ML estimates for possibly hypothetical materials (not simulated directly).

compound & space group & method & remark & result \\
\hline
Ag$_4$NiPa & P4/nmm & ML-PBEsol & - & bulk elastic modulus 129 GPa \\
Ni3(TeO3)2Br2 & C2/m & ML-r2SCAN+rVV10 & without LO-TO splitting & maximum zone-center phonon frequency (no LO-TO splitting) 818 cm^-1 \\
Pb(111) on WO3(010) (monoclinic tungsten trioxide structure) & - & ML-r2SCAN+rVV10 & this method failed a lab check & separation work 0.53 J/m^2 \\
ZrNi2Ga on 3C-SiC(001) & - & ML-r2SCAN with HSE06 band edges & this method failed a lab check & Schottky barrier to the conduction band 0.56 eV \\
amorphous Ag20Te47Se33 & - & ML-r2SCAN+rVV10 & a learned potential made the glass & ΔE$_{form}$ 0.06 eV atom⁻¹ \\
a-W$_{0.76}$Ba$_{0.21}$Al$_{0.03}$O$_{2.535}$ & - & ML-r2SCAN+rVV10 & a learned potential made the glass & E 34.1 GPa \\
tetragonal MoO$_2$(101) on a MgO(100) substrate & - & ML-r2SCAN+rVV10 with HSE06 band edges & this method failed a lab check & Schottky barrier to the conduction band 2.93 eV \\
monolayer WSi2N4 on Ni(110) & - & ML-r2SCAN+rVV10 & - & unrelaxed W$_{sep}$ 0.76 J/m^2 \\